README: all listed values are machine-learned estimates of what the stated method would give and should not be cited as calculations or measurements. Some random noise has been added.

The table lists the ML-DFT (r2SCAN) segregation energy (energy change on moving the dopant from inside the semiconductor to its most stable interface site) for Al substituting for Si where RhSn meets Si(111) (remark: an idealized interface) as -1.32 eV.
For reference, the ML-DFT (r2SCAN) segregation energy (minimum dopant energy over interface sites minus its energy within the semiconductor) for Sc at an interstitial site sitting between the NbNi₃ film and the Si(001) surface (remark: an idealized interface) is -2.8 eV.
Applied to the Nb₂AlC/Ge(110) heterointerface hosting substitutional Se on the Ge site (remark: an idealized interface), ML-DFT (r2SCAN) gives the bulk-to-interface segregation energy as about -2.7 eV.
Modelling C substituting for Si located at the Si(110)/ScGe boundary (remark: an idealized interface) with ML-DFT (r2SCAN), one finds that the energy of segregation (dopant at the optimal interface site minus dopant in the semiconductor) is -1.06 eV.
For interstitial Cr at the boundary between Si(110) and a film of Zr₅Ge₃ (Mn5Si3 type) (remark: an idealized interface), ML-DFT (r2SCAN) gives the bulk-to-interface segregation energy as about -2.0 eV.
For the Mo/Si(110) interface with Ga occupying one Si site (remark: an idealized interface), the segregation energy (final minus initial energy as the dopant leaves the semiconductor interior for the best interface site) expected from ML-DFT (r2SCAN) is -1.0 eV.
The minimum segregation energy (interface minus semiconductor interior, at the most favourable site) for an extra Na atom between lattice sites in the interfacial region of TiC/Si(111) (remark: an idealized interface), according to ML-DFT (r2SCAN), is about -1.2 eV.
The ML-DFT (r2SCAN) value of the interfacial dopant segregation energy for the Hf_i defect in the interfacial region of a-Ta₀.₆Si₀.₄O₂.₃/Si(001) (remark: an idealized interface; a learned potential made the glass) is -1.1 eV.
